Values estimated by a neural network for materials that may not exist (not first-principles results)

crystal  symmetry  system  functional  remark  result
CsCr2OsO6  P312  -  ML-r²SCAN+U and HSE06  -  optical dielectric constant 3.97
titanium in copper at 800 K  -  -  ML-r2SCAN meta-GGA  -  free energy of solute segregation to grain boundaries -0.42 eV
Cs2KLuH6  Cc  -  ML-r2SCAN meta-GGA  -  predicted energy band gap 3.41 eV
In0.3125Al0.6875As0.5Sb0.5–In0.1875Ga0.8125Sb heterointerface (substrate: GaSb(001))  -  -  ML-HSE06 + SOC  this method failed a lab check  conduction-band edge of In0.1875Ga0.8125Sb above that of In0.3125Al0.6875As0.5Sb0.5 -0.26 eV
Si14H10F6O2  #2  -  ML-r²SCAN+rVV10  -  effective mass of electrons 1.11 m0
BiCo3  #194  -  ML-r²SCAN+rVV10  -  incompressibility 99 GPa
Hf6Nb4SiRh2C4  #164  -  ML-DFT-LDA  -  incompressibility 210 GPa
hexagonal CdS(10-10)/MgS2(100) [Pa-3] heterojunction  -  -  ML-r²SCAN+rVV10 with HSE06 band edges  -  valence-band edge of CdS above that of MgS2 -0.11 eV
Hg2Cd4ZnMg2Se9  #15  V_Se  ML-DD-RSH-CAM  further charges may be stable  transition level ε(-/0) measured from the VBM 2.26 eV
Sc2CN3Cl2O6F3  #63  -  ML-r²SCAN+rVV10  -  effective mass of electrons 4.4 m0
Rh4YEr3  #123  -  ML-r2SCAN meta-GGA  -  free-carrier plasma frequency 4.50 eV
δ-Cr  -  dilute-limit Hf incorporation  ML-r2SCAN meta-GGA  -  solution energy relative to the elemental solute 1.59 eV
Cu3Y8Nd4O21  #11  -  ML-HSE06 hybrid DFT  -  optical dielectric constant 4.10
Li8B24S5O35  #11  -  ML-r2SCAN meta-GGA  -  optical dielectric constant 2.68
Sc4TlO6F  #5  Tl diffusion via vacancies, ion charge: 1, path: the easiest  ML-HSE06 on a learned potential's paths  -  E_mig 0.92 eV
AgNiMgSi2  #129  -  ML-r2SCAN meta-GGA  -  rigidity modulus 37.9 GPa